Machine-learning estimates for possibly hypothetical materials (not calculations):

Crystal  Method  Remark  n-type barrier height [eV]
YGa$_{6}$ in contact with Si(111), with segregated Ge  ML-r2SCAN with HSE06 band edges  this method failed a lab check  0.36
TiH2 on GaP(001)  ML-r2SCAN with HSE06 band edges  this method failed a lab check  0.99